formula  space group  method  remark  result
La2Zr4Ga6Ge3Au6  C2  ML-r²SCAN  -  unscreened plasma frequency 2.04 eV
amorphous 73.4SiO2-18.4Bi2O3-8.2Ga2O3 (mol%)  -  ML-r2SCAN with HSE06's shift  a learned potential made the glass; this method failed a lab check  predicted E_Tauc 4.44 eV
As (0001)/ML MoSi2N4  -  ML-r2SCAN+rVV10 with HSE06 band edges  this method failed a lab check  n-type Schottky barrier height 0.87 eV
amorphous Si33C37N30 (2.742 g/cc)  -  ML-r2SCAN+rVV10  a learned potential made the glass  energy of formation -0.24 eV/atom
P-6m2 MoP(10-10) on P41212 SiO2(100)  -  ML-r2SCAN+rVV10 with HSE06 band edges  this method failed a lab check  n-type Schottky barrier height 3.40 eV
oxygen in aluminum at 450 K  -  ML-r²SCAN  -  free energy change per solute atom on segregation from the bulk to grain boundaries -0.35 eV
Mo3S4–AlN (10-10) interface  -  ML-r²SCAN  -  interface energy 2.12 J/m2
InN6Nb3  Cm, #8  ML-r²SCAN  -  predicted electronic band gap 1.19 eV